Surrogate-model predictions

titanium aluminide (101)/ditantalum boride (101)
functional: estimated r2SCAN+rVV10
remark: this method has passed no lab check, and failed one on pairs that react
ideal work of separation (W_sep): 3.94 J/m^2

cubic aluminum phosphide (100)/monoclinic arsenic telluride (001) stack
functional: estimated r2SCAN+rVV10
separation work: 1.1 J/m^2